Machine-learning estimates (not first-principles results)

When Ir$_2$MnB$_2$(0001) surface in P$\bar{3}$m1 is calculated with ML-r²SCAN, the specific surface energy is 1.63 J/m². When Pnma LaAsTe(001) on P42/mnm MgSb2O6(100) is calculated with ML-r2SCAN+rVV10 (remark: this method failed a lab check), the work of separation is 1.54 J/m². When amorphous Se$_{36}$S$_{35}$Ag$_{29}$ is calculated with ML-r2SCAN with HSE06's shift (remark: a learned potential made the glass; this method failed a lab check), the predicted E$_g$ (Tauc) is 0.79 eV. When amorphous HfO$_2$-SiO$_2$ (43 mol% SiO$_2$, balance HfO$_2$) is calculated with ML-r2SCAN with HSE06's shift (remark: a learned potential made the glass; this method failed a lab check), the predicted E$_g$ (Tauc) is 5.88 eV. When the Al(111)–ML WSSe (Se side down) interface is calculated with ML-r2SCAN+rVV10 with HSE06 band edges (remark: this method failed a lab check), the electron injection barrier is 0.87 eV. We ran ML-r²SCAN on InGaAs$_2$(001) covered by CrSi and found that its interface energy is 1.74 J/m². When cubic LaS(100) on hexagonal Pt$_2$B(0001) is calculated with ML-r2SCAN+rVV10 (remark: this method failed a lab check), the work of separation is 2.56 J/m². We ran ML-r²SCAN on In$_6$PdSb$_2$(20$\bar{2}$1) surface in P$\bar{6}$2m and found that its specific surface energy is 0.40 J/m². When Al$_3$Ta$_3$Hf$_9$N$_4$ in P1 is calculated with ML-r²SCAN, the Drude plasma frequency is 2.22 eV. When SnSr$_3$Se$_4$ in Cmmm (at 300 K) is calculated with ML-r2SCAN+rVV10, the isotopically pure κ$_{ph}$ is 2.32 W/mK. When a phosphorus-on-germanium antisite defect (PGe) in Al$_6$ZnGeP$_8$ in Cm is calculated with ML-DD-RSH-CAM (remark: further charges may be stable), the charge-state transition level (+/0) referenced to the VBM is 1.85 eV. When amorphous Al$_2$O$_3$-SiO$_2$-MgO-SrO (molar ratio 40.8:29.6:18.3:11.3) is calculated with ML-r²SCAN (remark: a learned potential made the glass), the predicted band gap E$_g$ including band-tail states is 4.17 eV.